Estimated by a model fitted to DFT

Within ML-r2SCAN+rVV10, a film of cubic ZrMo$_2$(110) on cubic PrPt$_2$(110) is found to have a work of separation of 4.6 J/m^2.
Within ML-r2SCAN+rVV10, a film of tetragonal Zr$_3$Te(100) on cubic Al(100) is found to have a work of separation of 2.7 J/m^2.
Within ML-r2SCAN+rVV10, Pm-3m ThRh3(100) on Pmmn RuB2(110) is found to have a work of separation of 4.7 J/m^2.
a film of cubic NiSi$_2$(111) on tetragonal CuAl$_2$(110) was studied in ML-r2SCAN+rVV10, where its work of separation equals 2 J/m^2.
a film of cubic Co(111) on tetragonal TiAlN$_2$(001) [rock salt (100)] was studied in ML-r2SCAN+rVV10, where its work of separation equals 3 J/m^2.
Fd-3m ZrW2(111) on C2/m NbTe2(20-1) was studied in ML-r2SCAN+rVV10, where its work of separation equals 2.4 J/m^2.
Sb(0001) deposited on Al-ended Ti$_2$AlC(0001) was studied in ML-r2SCAN+rVV10 (remark: this method has passed no lab check, and failed one on pairs that react), where its work of separation equals 0.8 J/m^2.
C2/m GaTe(20-1) on F-43m CdSe(100) was studied in ML-r2SCAN+rVV10, where its work of separation equals 0.2 J/m^2.
a film of cubic YNi$_2$(111) on hexagonal TiB$_2$(10-11) was studied in ML-r2SCAN+rVV10, where its work of separation equals 3.5 J/m^2.
a film of cubic PrCd(111) on InSe(0001) (P-6m2) was studied in ML-r2SCAN+rVV10 (remark: this method failed a lab check: work of separation), where its work of separation equals 1.7 J/m^2.
Within ML-r2SCAN+rVV10, a film of cubic LaS(100) on cubic Na(110) is found to have a work of separation of 0.4 J/m^2.
a film of cubic FeNi$_3$(100) on tetragonal K$_2$PdCl$_4$(001) was studied in ML-r2SCAN+rVV10 (remark: this method failed a lab check: work of separation), where its work of separation equals 0.3 J/m^2.
a film of TiO$_2$(112) (I4$_1$/amd) on orthorhombic InS(100) was studied in ML-r2SCAN+rVV10, where its work of separation equals 0.3 J/m^2.
a film of hexagonal YSi$_2$(11-20) on tetragonal Mg$_2$NF(001) was studied in ML-r2SCAN+rVV10 (remark: this method failed a lab check: work of separation), where its work of separation equals 0.9 J/m^2.
a film of cubic V$_3$Ge(110) on orthorhombic AlTaO$_4$(010) was studied in ML-r2SCAN+rVV10 (remark: this method failed a lab check: work of separation), where its work of separation equals 2.4 J/m^2.
a film of cubic LiZn(100) on cubic ThO$_2$(110) was studied in ML-r2SCAN+rVV10 (remark: this method failed a lab check: work of separation), where its work of separation equals 1.1 J/m^2.
Within ML-r2SCAN+rVV10, Pm-3m SrMg(100) on Fm-3m Pt(100) is found to have a work of separation of 4.4 J/m^2.
Within ML-r2SCAN+rVV10, Pm-3m ZrIr3(100) on Pm-3m BaMoO3(100) is found to have a work of separation of 3.6 J/m^2.
a film of cubic Cu(111) on rhombohedral CaGa$_2$As$_2$(10-14) was studied in ML-r2SCAN+rVV10 (remark: this method failed a lab check: work of separation), where its work of separation equals 1.6 J/m^2.
I4/mmm Mn3Ga(001) on I4/mcm Ba3TiS5(001) was studied in ML-r2SCAN+rVV10 (remark: this method failed a lab check: work of separation), where its work of separation equals 1 J/m^2.
a film of orthorhombic V$_3$B$_4$(001) on hexagonal Li$_3$P(0001) was studied in ML-r2SCAN+rVV10 (remark: this method failed a lab check: work of separation), where its work of separation equals 1.6 J/m^2.
Within ML-r2SCAN+rVV10, a film of tetragonal KAgO(101) on hexagonal AlN(11-20) is found to have a work of separation of 1 J/m^2.
a film of tetragonal RuO$_2$(101) on hexagonal TiB$_2$(0001) was studied in ML-r2SCAN+rVV10, where its work of separation equals 6.3 J/m^2.
Within ML-r2SCAN+rVV10, a film of tetragonal Ta$_2$Ni(110) on cubic LaMg(111) is found to have a work of separation of 3.1 J/m^2.